{"formula": "InOBr", "sg": "Pmmn", "xc": "ML-r²SCAN+rVV10", "bulk modulus [GPa]": 37}
{"formula": "SnGeO3", "sg": "R-3c", "xc": "ML-r²SCAN+rVV10", "bulk modulus [GPa]": 102}
{"formula": "Ba2TlGe7", "sg": "P4mm", "xc": "ML-r²SCAN+rVV10", "bulk modulus [GPa]": 52}
{"formula": "CaFe3SiGe", "sg": "Immm", "xc": "ML-r2SCAN", "bulk modulus [GPa]": 102}